Machine-learning estimates, not calculations

surrogate HSE06 run on HfO2 (Pca21), Br migration by the interstitial mechanism, polar orthorhombic, charge +3 finished: migration barrier = 1.62 eV
ML-predicted HSE06 run on 2H-AlN, Cd on the Al site beside substitutional As on the N sublattice (remark: shallow levels aren't counted) finished: thermodynamic charge transition level (+1/0) from the valence band = 1.44 eV
estimated HSE06 run on monoclinic ZrO2 (P21/c), interstitial Li adjacent to Hf substituting for Zr finished: pair binding energy (Hf_Zr(0) + Li_i(+1) → Hf_Zr–Li_i(+1)) = 0.01 eV
ML-HSE06 run on cubic Y2O3, substitutional Mg on the Y sublattice next to a Ni atom at an interstitial site (remark: shallow levels aren't counted) finished: +2/+1 charge-state transition energy above the VBM = 0.93 eV
surrogate HSE06 run on 4H-SiC (P63mc), Be-on-Si substitution and Au at a site normally held by C on neighbouring sites (remark: shallow levels aren't counted) finished: energy of the 0/-1 transition below the conduction band bottom = 1.9 eV
estimated HSE06 run on bixbyite Sc2O3, first-neighbour pair formed by the N-on-O substitution and Hf occupying one Sc site finished: binding energy (positive if they attract) (between neutral defects) = 3.7 eV
ML-HSE06 run on α-quartz SiO2 (P3221), As on O's site next to interstitial Na finished: energy gain upon As_O(0) + Na_i(+1) → As_O–Na_i(+1) = 0.33 eV
estimated HSE06 run on bixbyite In2O3 (Ia-3), interstitial Mn next to interstitial Na (remark: shallow levels aren't counted) finished: location of ε(+4/+3) above the valence band edge = 0.93 eV